Values estimated by a neural network

With ML-r²SCAN+U+rVV10, we obtain for triclinic MnVO$_{5}$P (space group P$\bar{1}$) an effective hole mass of 13 m₀.